| compound | method | remark | average cation coordination number |
|---|---|---|---|
| amorphous In66Sn24Ga10 oxide | ML-r2SCAN+rVV10 | a learned potential made the glass | 5.62 |
| glassy B₂O₃–BaO–SiO₂ (44.9 mol% B₂O₃, 30.4 mol% BaO, 24.6 mol% SiO₂) | ML-r2SCAN+rVV10 | a learned potential made the glass | 4.38 |